| crystal | space group | method | density of states at the Fermi energy [per eV per atom] |
|---|---|---|---|
| BBi | C2/m | ML-r2SCAN | 0.247 |